| formula | symmetry | method | remark | result |
|---|---|---|---|---|
| tetragonal As1 Cs1 Cu4 Sb4 | #123 | ML-r2SCAN+rVV10 | - | incompressibility 47.2 GPa |
| FeGdPbO5 | Pnma | ML-r2SCAN meta-GGA | - | enthalpy of formation -2.05 eV/atom |
| triclinic C<sub>11</sub>H<sub>7</sub>O<sub>3</sub>Re(10-1) surface | #2 | ML-r2SCAN+rVV10 | - | surface energy 0.12 J m⁻² |
| Pd(001) on Mo2N(001) (anti-anatase structure) | - | ML-r2SCAN+rVV10 | this method failed a lab check | work of separation (WoS) 3.75 J m⁻² |
| interface between Ti (0001) and CaTiO<sub>3</sub> (100) (orthorhombic perovskite structure) | - | ML-r2SCAN+rVV10 with HSE06 band edges | - | Schottky barrier to the conduction band -0.01 eV |
| NiP/diamond (001) stack | - | ML-r2SCAN meta-GGA | - | interfacial energy γ 3.85 J m⁻² |
| BiAlO<sub>3</sub> (11-20) [R3c] on a BaTiO<sub>3</sub> (010) [Amm2] substrate | - | ML-r2SCAN+rVV10 | this method failed a lab check | work of interfacial separation 2.82 J m⁻² |
| monoclinic Cu2 Ni3 Pd2 S5 | #6 | ML-r2SCAN+rVV10 | - | enthalpy of formation -0.35 eV/atom |
| trigonal Al1 La2 Ni6 | #164 | ML-r2SCAN meta-GGA | - | shear modulus 36.4 GPa |
| Ba2CaAlSi6 | Cm | ML-GGA-PBEsol | - | intrinsic resistivity at 300 K 43.9 μΩ cm |
| Ba4Ag2HgCd3V6O24 | C2/c | ML-r2SCAN meta-GGA | - | incompressibility 76 GPa |
| Ir<sub>3</sub>Bi gate electrode on a-HfSiO<sub>4</sub>, interfacial oxygen 2 nm⁻² | - | ML-r2SCAN meta-GGA | a learned potential made the glass; this method failed a lab check | effective work function (EWF) 5.00 eV |